| compound | symmetry | theory | formation energy [eV/atom] |
|---|---|---|---|
| AgRu2O4 | Pnma | ML-r2SCAN | -0.85 |
| hafnium germanate | C2, no. 5 | ML-HSEsol | -2.70 |
| C4H12O6P2 | P-1, no. 2 | ML-r²SCAN+rVV10 | -0.91 |
| CuO2N3 | Cmcm, no. 63 | ML-r²SCAN+rVV10 | -0.05 |
| BiZnSr2P | Cmc21, no. 36 | ML-r²SCAN+rVV10 | -0.97 |
| Lu2Li2K3F11 | Pmma, no. 51 | ML-r²SCAN+U | -3.70 |
| Ca2SiTe4 | Fddd | ML-r2SCAN | -1.06 |
| HoNb10P2Se9 | Immm | ML-r2SCAN | -1.07 |